Machine-learning estimates, not calculations

* I4/mmm HfH2(101) on P4/nmm ZrS(001): ML-r2SCAN+rVV10 work of separation 0.97 J/m²
* Fm-3m CaF2(111) on Fm-3m Li2Se(111): ML-r2SCAN+rVV10 work of separation 0.34 J/m²
* C15 NdMg2(110)/cubic CsBr(110) stack: ML-r2SCAN+rVV10 (remark: this method failed a lab check: work of separation) work of separation 0.48 J/m²
* P4/nmm AgLaOS(102) on P4/nmm LaOF(001): ML-r2SCAN+rVV10 work of separation 1.14 J/m²
* Pm-3m BaMoO3(110) on Fd-3m Fe3O4(110): ML-r2SCAN+rVV10 work of separation 2.88 J/m²
* bcc Nb(111)/fcc Co(100) stack: ML-r2SCAN+rVV10 work of separation 4.35 J/m²
* cubic Cu3Au(111)/PbFCl-type CaHBr(001) stack: ML-r2SCAN+rVV10 (remark: this method failed a lab check: work of separation) work of separation 0.33 J/m²
* I4/mcm Nb5Si3(110) on Pm-3m Ti3AlN(110): ML-r2SCAN+rVV10 work of separation 3.98 J/m²
* cubic SrCl2(110)/rhombohedral RbErS2(10-14) stack: ML-r2SCAN+rVV10 work of separation 0.51 J/m²
* hexagonal Co(10-11)/trigonal Ag2F(01-11) stack: ML-r2SCAN+rVV10 work of separation 2 J/m²
* Fm-3m TiC(100) on P-43m Cu3TaS4(100): ML-r2SCAN+rVV10 (remark: this method failed a lab check: work of separation) work of separation 0.81 J/m²
* film of Al(001) on rutile-structured GeO2(100): ML-r2SCAN+rVV10 (remark: this method failed a lab check: a work of adhesion's change between two substrates) work of separation 1.86 J/m²
* cubic ZnS(111)A/rhombohedral RbPrSe2(0001) stack: ML-r2SCAN+rVV10 work of separation 0.23 J/m²
* cubic V3Si(100)/rock-salt NaI(110) stack: ML-r2SCAN+rVV10 (remark: this method failed a lab check: work of separation) work of separation 0.77 J/m²
* Cmcm TaB(010) on Pm-3m CsPbBr3(110): ML-r2SCAN+rVV10 (remark: this method failed a lab check: work of separation) work of separation 1.65 J/m²
* hexagonal Nb3S4(10-10)/tetragonal ScVO4(101) stack: ML-r2SCAN+rVV10 (remark: this method failed a lab check: work of separation) work of separation 1.63 J/m²
* film of Au(111) on NaCl(110): ML-r2SCAN+rVV10 (remark: this method failed a lab check: a work of adhesion's change between two substrates) work of separation 0.46 J/m²
* I4/m Ti5Te4(110) on C2/m Ga4GeO8(001): ML-r2SCAN+rVV10 (remark: this method failed a lab check: work of separation) work of separation 0.99 J/m²
* monoclinic Ir4Si5(100)/hexagonal PtSn(10-10) stack: ML-r2SCAN+rVV10 work of separation 1.94 J/m²
* Fm-3m Ni(100) on P63mc AlN(11-20): ML-r2SCAN+rVV10 (remark: this method failed a lab check: work of separation) work of separation 2.33 J/m²
* CaCu5-type YCo5(11-21)/β-KBiS2(10-14) stack: ML-r2SCAN+rVV10 (remark: this method failed a lab check: work of separation) work of separation 2.21 J/m²
* Ga(010) on TiSi2(001) (C54 structure): ML-r2SCAN+rVV10 (remark: this method has passed no lab check, and failed one on pairs that react) work of separation 2.12 J/m²
* hexagonal Pt2Ge(10-10)/hexagonal Nb3Se4(10-10) stack: ML-r2SCAN+rVV10 work of separation 1.7 J/m²
* trigonal TiSe2(0001)/cubic Fe3O4(111) stack: ML-r2SCAN+rVV10 work of separation 1.71 J/m²
* Ibam Ba2ZnAs2(010) on Pm-3m CsCl(110): ML-r2SCAN+rVV10 work of separation 0.42 J/m²
* pyrochlore Ca2Nb2O7(110)/rhombohedral BaTiF6(10-10) stack: ML-r2SCAN+rVV10 work of separation 0.4 J/m²
* hexagonal PtSb(10-10)/trigonal SnSe2(0001) stack: ML-r2SCAN+rVV10 (remark: this method failed a lab check: work of separation) work of separation 0.3 J/m²
* wurtzite-stannite Cu2MgSiSe4(110)/tetragonal ZrO2(101) stack: ML-r2SCAN+rVV10 work of separation 0.54 J/m²
* cubic GaP(111)B/hexagonal Si3N4(0001) stack: ML-r2SCAN+rVV10 work of separation 2.55 J/m²
* P42/mnm MoO2(001) on Fm-3m SrTe(100): ML-r2SCAN+rVV10 (remark: this method failed a lab check: work of separation) work of separation 1.23 J/m²
* R-3m Bi2GeTe4(0001) on P63/mmc MoSe2(0001): ML-r2SCAN+rVV10 work of separation 0.25 J/m²
* cubic Ir(111)/tetragonal Zr3Te(100) stack: ML-r2SCAN+rVV10 work of separation 4.14 J/m²